These calculated values have been blurred a little, so none is exact

According to approximate HSE06, a H_{i}-Mg_{Si} pair in alpha-quartz silica (No. 154) (remark: the host may rearrange around Mg_Si(0)) has a binding energy of the complex for neutral defects (energy cost of separating the pair) of 6.18 eV.

According to approximate HSE06, a Zn_{Ga}-Al_{Ga} pair in β-gallium oxide has a binding energy of the complex for neutral defects (energy cost of separating the pair) of -0.19 eV.

According to approximate HSE06, a B_{C}-B_{C} pair in carbon (C) (No. 227) has a binding energy of the complex for neutral defects (energy cost of separating the pair) of 1.66 eV.

At the approximate HSE06 level, a N_{i}-Nb_{Hf} pair in monoclinic hafnium oxide (remark: Nb_Hf–N_i can rearrange into a lower defect; N_i(-3) can rearrange into a lower defect; the host may rearrange around N_i(-3); N_i can rearrange into a lower defect) shows a binding energy of the complex for (Nb_{Hf}-N_{i})^{4-} from Nb_{Hf}^{-} + N_{i}^{3-} (energy cost of separating the pair) of -0.06 eV.

At the approximate HSE06 level, a V_{N}-Y_{Al} pair in aluminum nitride (AlN) shows a binding energy of the complex for (Y_{Al}-V_{N})^{2-} from Y_{Al}^{0} + V_{N}^{2-} (energy cost of separating the pair) of 1.73 eV.

According to approximate HSE06, a Si_{Ge}-N_{O} pair in quartz-type germanium dioxide has a binding energy of the complex for neutral defects (energy cost of separating the pair) of -0.32 eV.

According to approximate HSE06, a V_{O}-Si_{Hf} pair in HZO (HfZrO4) (No. 7) (ordered arrangement of the alloy atoms) has a binding energy of the complex for Fermi level in the middle of the gap (energy cost of separating the pair) of 1.39 eV.

At the approximate HSE06 level, an O_{i}-Ge_{Si} pair in 4H-silicon carbide shows a binding energy of the complex for Fermi level in the middle of the gap (energy cost of separating the pair) of -0.19 eV.

At the approximate HSE06 level, a H_{i}-C_{O} pair in cubic indium oxide shows a binding energy of the complex for (C_{O}-H_{i})^{-} from C_{O}^{2+} + H_{i}^{+} + 4 e⁻ (energy cost of separating the pair) of 0.93 eV.

At the approximate HSE06 level, a N_{O}-Cu_{Zn} pair in zinc oxide (ZnO) shows a binding energy of the complex for neutral defects (energy cost of separating the pair) of 0.14 eV.

According to approximate HSE06, a C_{N}-Be_{B} pair in hexagonal boron nitride has a binding energy of the complex for (Be_{B}-C_{N})^{-} from Be_{B}^{-} + C_{N}^{0} (energy cost of separating the pair) of -0.96 eV.

At the approximate HSE06 level, a V_{Sn}-Na_{Sn} pair in α-tin monoxide (No. 129) shows a binding energy of the complex for (Na_{Sn}-V_{Sn})^{3-} from Na_{Sn}^{-} + V_{Sn}^{2-} (energy cost of separating the pair) of 0 eV.

According to approximate HSE06, a H_{i}-V_{Ca} pair in fluorite calcium fluoride (remark: the host may rearrange around v_Ca–H_i(+1); the host may rearrange around v_Ca(+1); a lower state of v_Ca(+1) may be missing) has a binding energy of the complex for Fermi level at the host's own trapped hole's level (energy cost of separating the pair) of 0.82 eV.

At the approximate HSE06 level, As on N's site next to Li on Ga's site in wurtzite GaN (P63mc) (remark: As_N–Li_Ga(+4) can rearrange into a lower defect; As_N–Li_Ga(+4) may not be converged; As_N–Li_Ga can rearrange into a lower defect; a lower state of As_N–Li_Ga(+4) may be missing) shows a binding energy of the complex for (As_{N}-Li_{Ga})^{4+} from As_{N}^{+} + Li_{Ga}^{+} + 2 h⁺ (energy cost of separating the pair) of 3.67 eV.

At the approximate HSE06 level, a Sr_{La}-Sr_{La} pair in rhombohedral perovskite lanthanum aluminate shows a binding energy of the complex for Fermi level at the conduction band minimum (energy cost of separating the pair) of 0.45 eV.

According to approximate HSE06, a F_{i}-Sb_{Si} pair in silicon (Si) has a binding energy of the complex for Fermi level at the valence band maximum (energy cost of separating the pair) of -0.51 eV.

At the approximate HSE06 level, a W_{In}-Sn_{Ga} pair in IGZO (InGaZnO4) (No. 10) (ordered arrangement of the alloy atoms) (remark: Sn_Ga–W_In(+2) can rearrange into a lower defect) shows a binding energy of the complex for neutral defects (energy cost of separating the pair) of -0.35 eV.

At the approximate HSE06 level, a Zr_{Al}-Mg_{Al} pair in alpha-alumina (No. 167) shows a binding energy of the complex for Fermi level at the conduction band minimum (energy cost of separating the pair) of -0.22 eV.

According to approximate HSE06, an O_{As}-N_{As} pair in gallium arsenide (GaAs) has a binding energy of the complex for (N_{As}-O_{As})^{+} from N_{As}^{0} + O_{As}^{+} (energy cost of separating the pair) of 0.71 eV.

According to approximate HSE06, a H_{i}-Y_{Zr} pair in zircon-type ZrSiO4 has a binding energy of the complex for Fermi level in the middle of the gap (energy cost of separating the pair) of 0.34 eV.

At the approximate HSE06 level, a V_{Mg}-Al_{Mg} pair in magnesium oxide (MgO) shows a binding energy of the complex for (Al_{Mg}-V_{Mg})^{2+} from Al_{Mg}^{+} + V_{Mg}^{+} (energy cost of separating the pair) of -0.09 eV.

At the approximate HSE06 level, a Te_{As}-Si_{In} pair in CuAu-I ordered InGaAs2 (ordered arrangement of the alloy atoms) shows a binding energy of the complex for Fermi level at the valence band maximum (energy cost of separating the pair) of -0.64 eV.

According to approximate HSE06, a Ti_{Mo}-O_{S} pair in 2H-molybdenum disulfide (No. 194) has a binding energy of the complex for (O_{S}-Ti_{Mo})^{2-} from O_{S}^{0} + Ti_{Mo}^{2-} (energy cost of separating the pair) of 0.53 eV.

According to approximate HSE06, a Nb_{Zr}-N_{O} pair in m-zirconia has a binding energy of the complex for neutral defects (energy cost of separating the pair) of 3.39 eV.